Task: estimate the ML-r²SCAN result for Eu/β-Ga2O3 (001).
Answer: energy per unit interface area -4.89 J m-2

Task: estimate the ML-r²SCAN result for ZrB2/Si (100), with Er segregated at the interface.
Answer: energy per unit interface area 1.46 J m-2

Q: What does ML-r²SCAN give for TiAl3/β-Ga2O3 (010)?
A: The energy per unit interface area is -1.24 J m-2.

Q: What does ML-r²SCAN give for TiZn2/4H-SiC (000-1)?
A: The energy per unit interface area is 1.18 J m-2.

Q: What does ML-r²SCAN give for Mo2S3 on c-BN(001)?
A: The energy per unit interface area is 3.99 J m-2.

Task: estimate the ML-r²SCAN result for WNi4/CdTe (001).
Answer: energy per unit interface area 1.14 J m-2

Task: estimate the ML-r²SCAN result for Pt5Ga3/CdTe (110).
Answer: energy per unit interface area 0.75 J m-2

Task: estimate the ML-r²SCAN result for TiIr on GaP(110).
Answer: energy per unit interface area 0.60 J m-2

Q: What does ML-r²SCAN give for Nb3In/In2AsP (001)?
A: The energy per unit interface area is 0.05 J m-2.

Q: What does ML-r²SCAN give for TiIr on F-terminated diamond(001)?
A: The energy per unit interface area is -2.18 J m-2.

Task: estimate the ML-r²SCAN result for SrSi/CdSe (0001).
Answer: energy per unit interface area -1.84 J m-2

Task: estimate the ML-r²SCAN result for RhGa/Si (111), with F segregated at the interface.
Answer: energy per unit interface area -0.62 J m-2

Task: estimate the ML-r²SCAN result for Ti3Pd5 on AlGaN2(0001).
Answer: energy per unit interface area 0.80 J m-2

Task: estimate the ML-r²SCAN result for NbAl3 on ZnTe(001).
Answer: energy per unit interface area 1.32 J m-2

Task: estimate the ML-r²SCAN result for LuB2 on Ge(111).
Answer: energy per unit interface area 1.00 J m-2

Q: What does ML-r²SCAN give for TaRh3 on InGaP2(001)?
A: The energy per unit interface area is 0.14 J m-2.